Compound & Symmetry & Theory & Remark & Highest optical phonon frequency at Γ [cm⁻¹] \\
\hline
HgTiO3 & Cmcm & ML-HSE06 & without LO-TO splitting & 803 \\
trigonal vanadium rhenium nickel oxide V$_{3}$ReNi$_{10}$O$_{21}$ & No. 164 & ML-r²SCAN+U & without LO-TO splitting & 895 \\
hexagonal thallium oxide Tl$_{2}$O$_{2}$ & No. 174 & ML-r2SCAN & without LO-TO splitting & 448 \\
rhombohedral barium thorium oxide Ba$_{2}$Th$_{7}$O$_{16}$ & No. 148 & ML-HSE06 & without LO-TO splitting & 620 \\
monoclinic calcium aluminum oxide CaAl$_{2}$O$_{4}$ & No. 5 & ML-r2SCAN & without LO-TO splitting & 908 \\
monoclinic copper nickel chromium selenide Cu$_{2}$NiCr$_{2}$Se$_{6}$ & No. 12 & ML-r2SCAN & without LO-TO splitting & 285 \\
orthorhombic cesium silver bismuth oxide CsAgBi$_{2}$O$_{4}$ & No. 63 & ML-r2SCAN & without LO-TO splitting & 603 \\
tetragonal YIn$_{12}$ intermetallic & No. 139 & ML-r2SCAN & without LO-TO splitting & 165 \\
NdGa5 & P6/mmm & ML-r2SCAN & without LO-TO splitting & 220 \\
Hg2As3P & Pm & ML-r2SCAN & without LO-TO splitting & 398 \\
monoclinic lanthanum neodymium scandium oxide La$_{3}$Nd$_{3}$Sc$_{10}$O$_{24}$ & No. 4 & ML-r²SCANh & without LO-TO splitting & 714 \\
cubic Hf$_{6}$Pt$_{23}$ intermetallic & No. 225 & ML-r2SCAN & without LO-TO splitting & 213 \\
Sn2MnO6 & P42/mnm & ML-HSE06 & without LO-TO splitting & 796 \\
Ca2MgNbBO4F6 & C2/c & ML-r2SCAN & without LO-TO splitting & 1249 \\
triclinic TiNbSbO$_{6}$ & No. 2 & ML-r2SCAN & without LO-TO splitting & 870 \\
neodymium orthoferrite (NdFeO$_{3}$) & - & ML-r²SCAN+U & without LO-TO splitting & 658 \\
monoclinic aluminum tungsten oxide AlWO$_{3}$ & No. 11 & ML-r²SCAN+U & without LO-TO splitting & 829 \\
monoclinic magnesium bismuth oxide Mg$_{2}$Bi$_{2}$O$_{5}$ & No. 6 & ML-r²SCANh & without LO-TO splitting & 648 \\
triclinic tin vanadium oxide Sn$_{7}$V$_{9}$O$_{24}$ & No. 1 & ML-r²SCAN+U & without LO-TO splitting & 719 \\
Y2Ir2In & P4/mbm & ML-r2SCAN & without LO-TO splitting & 189 \\
monoclinic ScTi$_{2}$InNi$_{2}$O$_{8}$ & No. 11 & ML-r²SCAN+U & without LO-TO splitting & 767 \\
tetragonal Fr$_{2}$Cs$_{2}$ZrCrO$_{8}$ & No. 99 & ML-r2SCAN & without LO-TO splitting & 965 \\
triclinic Ca$_{3}$Nd$_{3}$P$_{4}$IO$_{20}$ & No. 2 & ML-r2SCAN & without LO-TO splitting & 1148 \\
tetragonal barium yttrium manganese oxide BaYMn$_{2}$O$_{5}$ & No. 129 & ML-r²SCAN+U & without LO-TO splitting & 592 \\
trigonal Sr$_{2}$HOBr & No. 156 & ML-r²SCAN+rVV10 & without LO-TO splitting & 1030 \\
orthorhombic PdCl$_{2}$F$_{4}$ & No. 70 & ML-PBE0 & without LO-TO splitting & 643 \\
Al3Ge2As3 & R3m & ML-r2SCAN & without LO-TO splitting & 395 \\
cubic yttrium scandium titanium nitride YSc$_{11}$Ti$_{2}$N$_{9}$ & No. 221 & ML-r2SCAN & without LO-TO splitting & 585 \\
monoclinic PbGe$_{15}$O$_{32}$ & No. 5 & ML-r2SCAN & without LO-TO splitting & 874 \\
K2ThF6 & Cm, No. 8 & ML-r2SCAN & without LO-TO splitting & 459 \\
rhombohedral BaCa$_{2}$(PO$_{4}$)$_{2}$ & No. 148 & ML-HSE06 & without LO-TO splitting & 1094 \\
Zn3BeS4 & I-42m & ML-r2SCAN & without LO-TO splitting & 517 \\